These calculated values have been blurred a little, so none is exact.

For the interface of AlAs grown on (001) GaAs, we find the approximate r²SCAN ΔEc (AlAs relative to GaAs) to be about 0.31 eV.
For the interface of In0.25Ga0.75N grown on (0001) GaN, we find the approximate r²SCAN ΔEc (In0.25Ga0.75N relative to GaN) to be -0.66 eV.
Method: approximate HSE; property: ΔEc (In0.5Al0.5As relative to In0.5Ga0.5As); structure: the interface of In0.5Al0.5As on In0.5Ga0.5As(001); value: 0.66 eV.
The approximate r²SCAN number for the ΔEc (In0.5Ga0.5As relative to InP) of the interface of In0.5Ga0.5As on InP(001) is -0.46 eV.
Note that the approximate HSE ΔEc (Si0.5Ge0.5 relative to Ge) for the Si0.5Ge0.5/Ge(001) interface (remark: the alloy is an ordered stand-in) is about -0.2 eV.
System: the Si0.75Ge0.25/Si(001) interface (remark: the alloy is an ordered stand-in); functional: approximate r²SCAN; ΔEc (Si0.75Ge0.25 relative to Si): about -0.06 eV.
Approximate HSE puts the ΔEc (InAs relative to GaSb) for the interface of InAs grown on (001) GaSb at -0.94 eV.
Based on approximate HSE, the ΔEc (AlAs relative to GaAs) for the interface of AlAs on GaAs(001) is estimated at about 0.28 eV.
The approximate HSE functional places the ΔEc (Si0.75Ge0.25 relative to Si) for the Si0.75Ge0.25/Si(110) interface (remark: the alloy is an ordered stand-in) at about -0.1 eV.
The ΔEc (Al0.5Ga0.5As relative to GaAs) obtained with approximate r²SCAN for the interface of Al0.5Ga0.5As grown on (001) GaAs is about 0.3 eV.
Turning to the Ge-on-Si(110) heterointerface, the approximate r²SCAN ΔEc (Ge relative to Si) amounts to -0.1 eV.
With the approximate r²SCAN functional, the ΔEc (AlAs relative to GaAs) for the interface of AlAs grown on (001) GaAs works out to about 0.4 eV.
The approximate HSE ΔEc (Si0.75Ge0.25 relative to Si) for the Si0.75Ge0.25/Si(110) interface (remark: the alloy is an ordered stand-in) is 0.0 eV.
The approximate HSE ΔEc (In0.5Al0.5As relative to In0.5Ga0.5As) for the interface of In0.5Al0.5As grown on (001) In0.5Ga0.5As is about 0.6 eV.
The ΔEc (AlN relative to GaN) obtained with approximate r²SCAN for the interface of AlN grown on (0001) GaN is 1.6 eV.
The ΔEc (AlAs relative to GaAs) obtained with approximate r²SCAN for the interface of AlAs grown on (001) GaAs is 0.5 eV.
The ΔEc (Ge relative to Si0.25Ge0.75) obtained with approximate HSE for the interface of Ge on Si0.25Ge0.75(001) (remark: the alloy is an ordered stand-in) is 0.02 eV.
